# Approximate values from a learned model for materials that may not exist (not calculations)

crystalline NC on an amorphous HfO2 substrate, interfacial oxygen 7 nm⁻² | ML-r2SCAN meta-GGA (remark: a learned potential made the glass) | unrelaxed work of separation: 3.1 J/m²
CuBi4S8 [C2/m], paired Cu-on-Bi and Bi-on-Cu antisites, charge: 0 | ML-r2SCAN meta-GGA | energy to exchange two nearby atoms: 0.7 eV
LiCsVO6 [P4_2nm] | ML-r2SCAN+U | electron effective mass: 14 m_e
Fm-3m Co(100) on Pnma CuSbS2(001) | ML-r2SCAN+rVV10 with HSE06 band edges (remark: this method failed a lab check) | electron barrier: 0.7 eV
Ag2Ga2SiS6 [Cc] | ML-r2SCAN meta-GGA | electron effective mass: 0.27 m_e
HfNiIr2 [P4/mmm] | ML-r2SCAN meta-GGA | plasma frequency: 5.2 eV
Zn3Mo2O9 [P2_1/m], H at an interstitial site | ML-r2SCAN with HSE06 band edges (remark: further charges may be stable) | transition level above valence band (0/-1): 4.0 eV
crystalline TaYN2 on an amorphous Al2O3 substrate | ML-r2SCAN meta-GGA (remark: a learned potential made the glass) | unrelaxed work of separation: 1.7 J/m²
amorphous Sn0.44Ga0.29Zn0.27O1.59 | ML-r2SCAN+rVV10 (remark: a learned potential made the glass) | Young's modulus: 120 GPa
amorphous Ge0.28Te0.25Se0.47 | ML-r2SCAN+rVV10 (remark: a learned potential made the glass) | density: 4.6 g/cm³
Mn3Al2Si4 [Cmcm], paired Al-on-Si and Si-on-Al antisites, charge: 0 | ML-r2SCAN meta-GGA | energy to exchange two nearby atoms: 0.3 eV
SrLi4CdCu5As4 [R-3m] | ML-r2SCAN meta-GGA | estimated band gap: 0.0 eV